Approximate values from a learned model for real and hypothetical materials

| crystal | space group | system | functional | remark | result |
|---|---|---|---|---|---|
| CdZr/amorphous HfO₂ interface, with 7 interfacial O atoms per nm² | - | - | ML-DFT-r2SCAN | a learned potential made the glass | W_sep (unrelaxed) 3.59 J m-2 |
| melt-quenched amorphous Bi₀.₃₃B₀.₂₅Ti₀.₂₃Si₀.₁₉OxNy (N/(N+O) = 0.27) | - | - | ML-r2SCAN+rVV10 | a learned potential made the glass | mass density ρm 5.19 g/cm3 |
| Y₂O₃ (yttrium(III) oxide) | Ia3̄, cubic | (111)-oriented surface, from the bulk band edges | ML-DFT-r2SCAN | - | IP 6.22 eV |
| AuGa₂–diamond(110) interface | - | - | ML-r2SCAN with HSE06 band edges | this method failed a lab check | φBn 4.21 eV |
| Be₇Cu₂O₉ | P4̄b2, tetragonal | - | ML-r2SCAN+U | - | ΔEf -2.53 eV/atom |
| AuLa₆I₇F₃ | Cmcm, orthorhombic | - | ML-DFT-HSE06 | - | predicted bandgap 0.00 eV |
| Ti3FeB4 | Amm2 | - | ML-DFT-r2SCAN | - | shear modulus μ 197 GPa |
| Sn₃H₇TaO₂S | P2₁2₁2₁, orthorhombic | - | ML-r2SCAN+rVV10 | - | mh* 1.10 m_0 |
| ordered Cd₀.₅Zn₀.₅Te | P3m1, trigonal | Sb_{Te} defect, in the growth regime where the defect forms most readily | ML-r2SCAN+rVV10 with HSE06 band edges | further charges may be stable | defect formation energy E^f for a mid-gap Fermi level 0.48 eV |
| (111)-oriented GaPd₂Na surface | Fm3̄m, cubic | - | ML-r2SCAN+rVV10 | - | γ_surf 0.93 J m-2 |
| (102)-oriented Ni₂Co surface | I4/mmm, tetragonal | - | ML-DFT-r2SCAN | - | electron work function 4.76 eV |
| Ga₂Pt | Pa3̄, cubic | - | ML-r2SCAN+rVV10 | - | plasma frequency ωp 6.81 eV |
| ScFeSeO6 | P-31c | - | ML-DFT-HSE06 | - | ε_inf 4.56 |
| Zr | P63/mmc | dilute Cu solute | ML-DFT-r2SCAN | - | impurity solution energy relative to its pure element 0.58 eV |
| In₂Ca₂O₅ | Fmmm, orthorhombic | Va_{Ca} defect, in the growth regime where the defect forms most readily | ML-r2SCAN with HSE06 band edges | further charges may be stable | defect formation energy E^f for a mid-gap Fermi level 2.56 eV |
| MoHf₂Sr₃O₉ | C2/m, monoclinic | - | ML-DFT-HSE06 | - | ε_inf 4.40 |
| Ni₆Ge₂CCl | R3̄m, rhombohedral | - | ML-DFT-r2SCAN | - | plasma frequency ωp 3.21 eV |
| GaNi₆GeRh₆ | R3̄, rhombohedral | - | ML-DFT-r2SCAN | - | plasma frequency ωp 3.30 eV |
| AlAu₂FeO₄ | C2/m, monoclinic | - | ML-r2SCAN+U+rVV10 | - | predicted bandgap 0.72 eV |
| monolayer GeSe on Sb(01-12) | - | - | ML-r2SCAN+rVV10 with HSE06 band edges | this method failed a lab check | φBn 1.02 eV |
| amorphous B85La15 oxide | - | - | ML-r2SCAN with HSE06's shift | a learned potential made the glass; this method failed a lab check | predicted Tauc optical gap 6.85 eV |
| SrRb₂Fr₃AtO₈ | P2₁, monoclinic | - | ML-DFT-r2SCAN | - | ΔEf -1.34 eV/atom |
| hexagonal NbN(101̄0)/SiC(100) [F4̄3m] Schottky contact | - | - | ML-r2SCAN+rVV10 with HSE06 band edges | this method failed a lab check | φBn 0.62 eV |
| Be3Nb2ZnGa2N8 | P-1 | - | ML-DFT-r2SCAN | - | bulk modulus K 176 GPa |